Within ML-DFT-r2SCAN, Sn31Cr5Cs12 [#5] is found to have a lead of parallel spins over the best other order of -18 meV per magnetic atom. Within ML-DFT-r2SCAN, Cu3Sc3Sb4 [#220] is found to have a Poisson ratio of 0.262.